Surrogate-model predictions

1. Fm-3m ZrN(100) deposited on I4/m Ti4O5(001): ML-estimated r2SCAN+rVV10 work of separation W_sep 2.1 J/m²
2. P6/mmm LaCu2(10-11) on P63/mmc Mg(10-10): ML-estimated r2SCAN+rVV10 work of separation W_sep 1.8 J/m²